F: ML-estimated linear thermal expansion coefficient = 28 ppm/K
Dy3O4Ge4: ML-estimated linear thermal expansion coefficient = 2.3 ppm/K
Lu0.92Nd0.08Ba2Cu4O8: ML-estimated linear thermal expansion coefficient = 13 ppm/K
Ca5P3H0.02O12.025F0.98: ML-estimated linear thermal expansion coefficient = 11 ppm/K